Machine-learning estimates, not calculations

## monoclinic ZrO<sub>2</sub> in No. 14, F<sub>i</sub>–Si<sub>O</sub> complex
ML-predicted HSE06 hybrid DFT results
binding energy E<sub>b</sub> ((Si<sub>O</sub>-F<sub>i</sub>)′ formed from Si<sub>O</sub><sup>×</sup> + F<sub>i</sub>′, positive if bound): 1.36 eV

## sapphire (Al<sub>2</sub>O<sub>3</sub>), Ta<sub>Al</sub>–Be<sub>Al</sub> complex
ML-HSE06 hybrid DFT results
binding energy E<sub>b</sub> ((Be<sub>Al</sub>-Ta<sub>Al</sub>)′′ formed from Be<sub>Al</sub>′ + Ta<sub>Al</sub>′, positive if bound): -0.03 eV

## GaN, Mn<sub>Ga</sub>–Fe<sub>Ga</sub> complex
ML-estimated HSE06 hybrid DFT results
binding energy E<sub>b</sub> ((Fe<sub>Ga</sub>-Mn<sub>Ga</sub>)<sup>•</sup> formed from Fe<sub>Ga</sub><sup>×</sup> + Mn<sub>Ga</sub><sup>•</sup>, positive if bound): 0.28 eV

## rutile GeO<sub>2</sub> in No. 136, Te<sub>O</sub>–Si<sub>Ge</sub> complex
ML-predicted HSE06 hybrid DFT results
binding energy E<sub>b</sub> (E<sub>F</sub> at midgap, positive if bound): 0.04 eV

## rutile SnO<sub>2</sub> in No. 136, Sb<sub>Sn</sub>–S<sub>O</sub> complex
ML-predicted HSE06 hybrid DFT results
binding energy E<sub>b</sub> (E<sub>F</sub> at midgap, positive if bound): 0.01 eV

## Si, B<sub>Si</sub>–Ag<sub>Si</sub> complex
estimated HSE06 hybrid DFT results
binding energy E<sub>b</sub> ((Ag<sub>Si</sub>-B<sub>Si</sub>)<sup>•</sup> formed from Ag<sub>Si</sub><sup>•</sup> + B<sub>Si</sub>′ + h⁺, positive if bound): 0.73 eV

## 4H-SiC, N<sub>C</sub>–F<sub>Si</sub> complex
ML-HSE06 hybrid DFT results
binding energy E<sub>b</sub> ((F<sub>Si</sub>-N<sub>C</sub>)<sup>•</sup> formed from F<sub>Si</sub><sup>×</sup> + N<sub>C</sub><sup>•</sup>, positive if bound): 1.53 eV

## GaP, Cu<sub>i</sub>–Cd<sub>Ga</sub> complex
surrogate HSE06 hybrid DFT results
binding energy E<sub>b</sub> (E<sub>F</sub> at the CBM, positive if bound): 0 eV

## β-Si<sub>3</sub>N<sub>4</sub>, B<sub>Si</sub>–As<sub>N</sub> complex
surrogate HSE06 hybrid DFT results
binding energy E<sub>b</sub> ((As<sub>N</sub>-B<sub>Si</sub>)<sup>•••</sup> formed from As<sub>N</sub><sup>••</sup> + B<sub>Si</sub><sup>×</sup> + h⁺, positive if bound): 2.89 eV

## h-BN in No. 194, Fe<sub>i</sub>–B<sub>N</sub> complex
ML-estimated HSE06 hybrid DFT results
binding energy E<sub>b</sub> (E<sub>F</sub> at the CBM, positive if bound): 1.71 eV

## GaAs, Sn<sub>Ga</sub>–Hf<sub>Ga</sub> complex
estimated HSE06 hybrid DFT results
binding energy E<sub>b</sub> ((Hf<sub>Ga</sub>-Sn<sub>Ga</sub>)<sup>••</sup> formed from Hf<sub>Ga</sub><sup>•</sup> + Sn<sub>Ga</sub><sup>•</sup>, positive if bound): -0.28 eV

## HfZrO4 in Pc, Al on Hf's site next to Cd on Zr's site, an ordered alloy
surrogate HSE06 hybrid DFT results
binding energy E<sub>b</sub> ((Al<sub>Hf</sub>-Cd<sub>Zr</sub>)<sup>×</sup> formed from Al<sub>Hf</sub><sup>×</sup> + Cd<sub>Zr</sub><sup>×</sup>, positive if bound): 1.08 eV

## Ge, Ni<sub>i</sub>–Fe<sub>i</sub> complex
ML-estimated HSE06 hybrid DFT results
binding energy E<sub>b</sub> ((Fe<sub>i</sub>-Ni<sub>i</sub>)<sup>•</sup> formed from Fe<sub>i</sub><sup>•</sup> + Ni<sub>i</sub><sup>×</sup>, positive if bound): 0.21 eV

## InGaZnO4 in P2/m, interstitial N next to interstitial vanadium (V, which isn't a vacancy), an ordered alloy
ML-estimated HSE06 hybrid DFT results
binding energy E<sub>b</sub> (neutral pair from neutral constituents, positive if bound): 2.02 eV

## ZnO, Li<sub>i</sub>–F<sub>i</sub> complex
ML-HSE06 hybrid DFT results
binding energy E<sub>b</sub> ((F<sub>i</sub>-Li<sub>i</sub>)<sup>×</sup> formed from F<sub>i</sub>′ + Li<sub>i</sub><sup>•</sup>, positive if bound): 0.84 eV

## ZnSe, Ti<sub>Zn</sub>–Si<sub>Zn</sub> complex
ML-HSE06 hybrid DFT results
binding energy E<sub>b</sub> ((Si<sub>Zn</sub>-Ti<sub>Zn</sub>)<sup>•••</sup> formed from Si<sub>Zn</sub><sup>••</sup> + Ti<sub>Zn</sub><sup>•</sup>, positive if bound): -0.52 eV

## zinc-blende InP in F-43m, F on P's site next to N on P's site
estimated HSE06 hybrid DFT results
binding energy E<sub>b</sub> (neutral pair from neutral constituents, positive if bound): 0.4 eV

## zinc-blende ZnS in No. 216, Ti<sub>Zn</sub>–Be<sub>Zn</sub> complex
estimated HSE06 hybrid DFT results
binding energy E<sub>b</sub> ((Be<sub>Zn</sub>-Ti<sub>Zn</sub>)′ formed from Be<sub>Zn</sub><sup>×</sup> + Ti<sub>Zn</sub>′, positive if bound): 0.12 eV

## cubic Sc2O3 in Ia-3, F on O's site next to interstitial C
ML-estimated HSE06 hybrid DFT results
binding energy E<sub>b</sub> (neutral pair from neutral constituents, positive if bound): 2.02 eV

## monoclinic HfO2 in P21/c, Mo on Hf's site next to interstitial Fe
ML-predicted HSE06 hybrid DFT results
binding energy E<sub>b</sub> (neutral pair from neutral constituents, positive if bound): 0.38 eV

## α-SnO in No. 129, Cl<sub>i</sub>–Lu<sub>Sn</sub> complex
ML-HSE06 hybrid DFT results
binding energy E<sub>b</sub> (E<sub>F</sub> at the VBM, positive if bound): 0.71 eV

## hexagonal La<sub>2</sub>O<sub>3</sub>, Cd<sub>La</sub>–Ca<sub>La</sub> complex
estimated HSE06 hybrid DFT results
binding energy E<sub>b</sub> (neutral pair from neutral constituents, positive if bound): 0.62 eV

## cubic Y<sub>2</sub>O<sub>3</sub> in No. 206, W<sub>Y</sub>–Na<sub>Y</sub> complex
ML-estimated HSE06 hybrid DFT results
binding energy E<sub>b</sub> ((Na<sub>Y</sub>-W<sub>Y</sub>)<sup>••</sup> formed from Na<sub>Y</sub>′ + W<sub>Y</sub><sup>•••</sup>, positive if bound): 1.13 eV

## c-BAs, Y<sub>B</sub>–As<sub>B</sub> complex
ML-estimated HSE06 hybrid DFT results
binding energy E<sub>b</sub> (E<sub>F</sub> at the VBM, positive if bound): 0.06 eV